Formula, Space group, Method, Formation energy from the elements [eV atom⁻¹]
Li8Mn3SiS9, Cm, ML-r2SCAN+U, -1.3
Cu₉Zn₄Sc₃Ge₁₀, P6₃/m, ML-DFT (r2SCAN), -0.2
CaCsCl₄, C2/c, ML-rev-vdW-DF2, -2.1
TeMn₂O₆, P-31m, ML-r2SCAN+rVV10, -1.6
Dy₄RaSi₃, Cmmm, ML-r2SCAN+rVV10, -0.6
Rh₆MnCr₅, Cmmm, ML-DFT (r2SCAN), -0.2
GaSeI, Pnnm, ML-optB86b-vdW, -0.5
RbHgO₃C₃N₃, Pnma, ML-hybrid DFT (HSE06), -0.5
Mo₄Cs₅SbO₁₆, P-1, ML-DFT (r2SCAN), -2.2
SnScNaO₄, Pmc2₁, ML-DFT (r2SCAN), -2.6
ZnAgSr, C2/m, ML-DFT (r2SCAN), -0.3
MgSc₂MnO₆, P-1, ML-hybrid DFT (HSE06), -2.9
Gd2YTaO7, Cmcm, ML-hybrid DFT (HSE06), -3.5
TaV₃N₄, Pm-3m, ML-DFT (r2SCAN), -1.2
PdHg₂Co₃AcN₆, P-42m, ML-DFT (r2SCAN), 0.1
F₁₃H₁₁Br₂NO₂S, P-1, ML-r2SCAN+rVV10, -1.4
Am₂LiFrO₄, Cmcm, ML-DFT (r2SCAN), -2.6
TaHfC, C2/m, ML-DFT (r2SCAN), -0.7
CAsSF₇, Cm, ML-rev-vdW-DF2, -1.7
CoGe₄B₁₂N₁₂Se₃S₂, C2/m, ML-DFT (r2SCAN), -1.0
Sc6Co2Cu, Immm, ML-DFT (r2SCAN), -0.2
Si4CS6, F-43m, ML-r2SCAN+rVV10, -0.6
Sc₂Ba₂P₂O, I4/mmm, ML-r2SCAN+rVV10, -1.9
Be4B, I4/m, ML-DFT (r2SCAN), 0.1
Ag₄CdSrSe₂S₂, P222₁, ML-r2SCAN+rVV10, -0.7
N₁₂H₅I₅, P-1, ML-r2SCAN+rVV10, 0.2
HfNbInC, P-3m1, ML-DFT (r2SCAN), -0.7
K2NpHfO6, Fm-3m, ML-DFT (r2SCAN), -3.0
Ho₅Y₂Sr₅N₈, P-3m1, ML-DFT (r2SCAN), -1.4
Cu₃CaMn₂F₁₄, C2/c, ML-DFT (r2SCAN), -2.6
Sc₄HfCSe₉S, P3m1, ML-DFT (r2SCAN), -1.4
Ag₄CuSc₅, P4/mmm, ML-DFT (r2SCAN), -0.3